Surrogate-model predictions for materials that may not exist (not simulated directly)

Pt3Os/a-ZrO2, interfacial oxygen 7 nm⁻²; ML-r2SCAN meta-GGA (remark: a learned potential made the glass; this method failed a lab check); metal gate effective work function 5.93 eV
Rh3Ta on amorphous Al2O3; ML-r2SCAN meta-GGA (remark: a learned potential made the glass; this method failed a lab check); metal gate effective work function 4.55 eV
PdCd/a-HfO2; ML-r2SCAN meta-GGA (remark: a learned potential made the glass; this method failed a lab check); metal gate effective work function 4.12 eV
W3V/a-ZrO2; ML-r2SCAN meta-GGA (remark: a learned potential made the glass; this method failed a lab check); metal gate effective work function 4.01 eV
SbZr/a-HfO2; ML-r2SCAN meta-GGA (remark: a learned potential made the glass; this method failed a lab check); metal gate effective work function 3.70 eV
crystalline Mo3NbN4/a-HfO2; ML-r2SCAN meta-GGA (remark: a learned potential made the glass; this method failed a lab check); metal gate effective work function 3.87 eV
crystalline TaVN2/a-Al2O3; ML-r2SCAN meta-GGA (remark: a learned potential made the glass; this method failed a lab check); metal gate effective work function 3.42 eV
Mo3Ru/a-Al2O3, interfacial oxygen 4.5 nm⁻²; ML-r2SCAN meta-GGA (remark: a learned potential made the glass; this method failed a lab check); metal gate effective work function 4.62 eV
largely disordered HfRu on amorphous Al2O3 with 4.5 O/nm² between them; ML-r2SCAN meta-GGA (remark: a learned potential made the glass; this method failed a lab check); metal gate effective work function 4.01 eV
largely disordered BaW/a-HfO2, interfacial oxygen 7 nm⁻²; ML-r2SCAN meta-GGA (remark: a learned potential made the glass; this method failed a lab check); metal gate effective work function 3.25 eV
crystalline V3TiC4 on amorphous HfSiO4 with 2 O/nm² between them; ML-r2SCAN meta-GGA (remark: a learned potential made the glass; this method failed a lab check); metal gate effective work function 5.48 eV
crystalline ZnWC2/a-Al2O3; ML-r2SCAN meta-GGA (remark: a learned potential made the glass; this method failed a lab check); metal gate effective work function 4.37 eV
AuBi/a-SiO2; ML-r2SCAN meta-GGA (remark: a learned potential made the glass; this method failed a lab check); metal gate effective work function 4.00 eV
Pt3Zr on amorphous HfSiO4 with 4.5 O/nm² between them; ML-r2SCAN meta-GGA (remark: a learned potential made the glass; this method failed a lab check); metal gate effective work function 5.37 eV
CdNi/a-ZrO2, interfacial oxygen 7 nm⁻²; ML-r2SCAN meta-GGA (remark: a learned potential made the glass; this method failed a lab check); metal gate effective work function 4.93 eV
MgSc/a-Al2O3; ML-r2SCAN meta-GGA (remark: a learned potential made the glass; this method failed a lab check); metal gate effective work function 3.39 eV
Pt3Bi on amorphous HfO2 with 7 O/nm² between them; ML-r2SCAN meta-GGA (remark: a learned potential made the glass; this method failed a lab check); metal gate effective work function 5.71 eV
crystalline WC/a-HfSiO4, interfacial oxygen 2 nm⁻²; ML-r2SCAN meta-GGA (remark: a learned potential made the glass; this method failed a lab check); metal gate effective work function 5.17 eV
crystalline TaZrC2/a-ZrO2, interfacial oxygen 4.5 nm⁻²; ML-r2SCAN meta-GGA (remark: a learned potential made the glass; this method failed a lab check); metal gate effective work function 3.54 eV
largely disordered NiTi/a-HfO2, interfacial oxygen 2 nm⁻²; ML-r2SCAN meta-GGA (remark: a learned potential made the glass; this method failed a lab check); metal gate effective work function 3.81 eV
crystalline HfV on amorphous ZrO2; ML-r2SCAN meta-GGA (remark: a learned potential made the glass; this method failed a lab check); metal gate effective work function 3.60 eV
V3La/a-ZrO2; ML-r2SCAN meta-GGA (remark: a learned potential made the glass; this method failed a lab check); metal gate effective work function 3.59 eV
InNi on amorphous ZrO2 with 7 O/nm² between them; ML-r2SCAN meta-GGA (remark: a learned potential made the glass; this method failed a lab check); metal gate effective work function 4.86 eV
crystalline Ir3AlN4/a-ZrO2, interfacial oxygen 7 nm⁻²; ML-r2SCAN meta-GGA (remark: a learned potential made the glass; this method failed a lab check); metal gate effective work function 5.08 eV
TlW on amorphous ZrO2; ML-r2SCAN meta-GGA (remark: a learned potential made the glass; this method failed a lab check); metal gate effective work function 4.04 eV
AgNb/a-HfO2, interfacial oxygen 2 nm⁻²; ML-r2SCAN meta-GGA (remark: a learned potential made the glass; this method failed a lab check); metal gate effective work function 4.17 eV
OsRe/a-SiO2; ML-r2SCAN meta-GGA (remark: a learned potential made the glass; this method failed a lab check); metal gate effective work function 4.43 eV
largely disordered AuZr on amorphous Al2O3; ML-r2SCAN meta-GGA (remark: a learned potential made the glass; this method failed a lab check); metal gate effective work function 3.77 eV
crystalline W3YN4 on amorphous Al2O3; ML-r2SCAN meta-GGA (remark: a learned potential made the glass; this method failed a lab check); metal gate effective work function 4.08 eV
crystalline NbMoN2 on amorphous HfSiO4 with 2 O/nm² between them; ML-r2SCAN meta-GGA (remark: a learned potential made the glass; this method failed a lab check); metal gate effective work function 4.77 eV
Bi3Pt on amorphous HfO2; ML-r2SCAN meta-GGA (remark: a learned potential made the glass; this method failed a lab check); metal gate effective work function 4.41 eV
Os/a-HfSiO4; ML-r2SCAN meta-GGA (remark: a learned potential made the glass; this method failed a lab check); metal gate effective work function 4.71 eV